Estimated by a model fitted to DFT

| crystal | method | remark | ideal work of separation (W_sep) [J m-2] |
|---|---|---|---|
| Fm-3m Pt(111)/Fm-3m LaH2(110) stack | ML-r2SCAN+rVV10 | - | 2.9 |
| Pm-3m MgPd(110)/Fm-3m Rb2S(110) stack | ML-r2SCAN+rVV10 | this method failed a lab check: work of separation | 0.7 |
| I41md NbAs(001)/Im-3m Fe(111) stack | ML-r2SCAN+rVV10 | - | 4.9 |
| P21/c MoO2(100)/P63/mmc MgMoN2(0001) stack | ML-r2SCAN+rVV10 | this method failed a lab check: work of separation | 2.6 |
| Fm-3m Cu(111)/Fm-3m LaSb(100) stack | ML-r2SCAN+rVV10 | - | 1.7 |
| P4/nmm ZrSiSe(001)/P6222 NbGe2(10-11) stack | ML-r2SCAN+rVV10 | - | 0.9 |
| P63/mmc Co(10-10)/Pnnm Zr2Se(110) stack | ML-r2SCAN+rVV10 | - | 3.8 |
| P4/nmm TaMoN(001)/I4/mmm Cs2HgO2(101) stack | ML-r2SCAN+rVV10 | this method failed a lab check: work of separation | 0.7 |
| Fm-3m VH2(110) on P63/mcm Y5Ge3(0001) | ML-r2SCAN+rVV10 | - | 2.3 |
| Cmcm YBO3(100)/P42/mnm TiO2(110) stack | ML-r2SCAN+rVV10 | - | 1.4 |
| Pm-3m YAg(100)/P6/mmm LaCu2(10-11) stack | ML-r2SCAN+rVV10 | - | 2.1 |
| P4/mbm V3B2(100)/Fm-3m Pb(111) stack | ML-r2SCAN+rVV10 | - | 2.5 |